A fitted model's guesses for materials that may not exist (not first-principles results).

1. RaGeO3 [C2/c], Al on Ge's site: ML-r2SCAN with HSE06 band edges (remark: further charges may be stable) E_CBM - E(0/-1) 3.78 eV
2. zinc monoxide (ZnO) [P63mc, No. 186], N atom occupying an O lattice site (N_O): ML-HSE06 (remark: further charges may be stable) E_CBM - E(0/-1) 1.01 eV
3. Ag2BeSnSe4 [I-4], Li on Be's site: ML-r2SCAN+rVV10 with HSE06 band edges (remark: further charges may be stable) E_CBM - E(0/-1) 1.42 eV
4. Ag3SbTe2S2 [C2, No. 5], H at an interstitial site (H_i): ML-HSE06 (remark: further charges may be stable) E_CBM - E(0/-1) 0.18 eV
5. AgZn2GaO4 [I-42m, No. 121], Co atom occupying a Zn lattice site (Co_Zn): ML-HSE06 (remark: further charges may be stable) E_CBM - E(0/-1) 0.01 eV
6. CoZnTe2O7 [Ama2], N on O's site: ML-HSE06 (remark: further charges may be stable) E_CBM - E(0/-1) 2.14 eV
7. LiBeP [P21/c, No. 14], Ca atom occupying a Li lattice site (Ca_Li): ML-HSE06 (remark: further charges may be stable) E_CBM - E(0/-1) 0.01 eV
8. Zn2SnGeAs4 [I-4, No. 82], Sb atom occupying a Sn lattice site (Sb_Sn): ML-r2SCAN+rVV10 with HSE06 band edges (remark: further charges may be stable) E_CBM - E(0/-1) 0.01 eV